Machine-learning estimates, not calculations

TaTe4(100) on CaO2(001)
functional: ML-r²SCAN+rVV10
remark: this method failed a lab check: work of separation
work of separation (WoS): 0.35 J/m2

Fe(110) on LiF(110) (rock salt structure)
functional: ML-r²SCAN+rVV10
remark: this method failed a lab check: a work of adhesion's change between two substrates
interfacial cleavage energy: 0.93 J/m2

FeAl6(111) on BaS3(001)
functional: ML-r²SCAN+rVV10
remark: this method failed a lab check: work of separation
work of separation (WoS): 1.84 J/m2

V2AlC(0001) on ZrSi(001)
functional: ML-r²SCAN+rVV10
work of separation (WoS): 4.14 J/m2

MoSi2(101) on Ba2TiO4(010)
functional: ML-r²SCAN+rVV10
remark: this method failed a lab check: work of separation
work of separation (WoS): 1.06 J/m2

ZrSi(001) on Ir(111)
functional: ML-r²SCAN+rVV10
work of separation (WoS): 4.62 J/m2

Ni3Si(110) on NaHF2(01-12)
functional: ML-r²SCAN+rVV10
remark: this method failed a lab check: work of separation
work of separation (WoS): 0.83 J/m2

Rb2PtCl6(100) on CaIn2P2(0001)
functional: ML-r²SCAN+rVV10
work of separation (WoS): 0.34 J/m2

P63/mmc AuSn(10-11) on P6/mmm ZrB2(10-11)
functional: ML-r²SCAN+rVV10
work of separation (WoS): 2.29 J/m2

P4/mmm NbRu(101) on F-43m ZrCoBi(100)
functional: ML-r²SCAN+rVV10
remark: this method failed a lab check: work of separation
work of separation (WoS): 3.07 J/m2

Sn(110) on Cu2SnS3(010)
functional: ML-r²SCAN+rVV10
remark: this method failed a lab check: work of separation
work of separation (WoS): 1.04 J/m2

Ta2AlC(0001) on KDyS2(0001)
functional: ML-r²SCAN+rVV10
remark: this method failed a lab check: work of separation
work of separation (WoS): 0.42 J/m2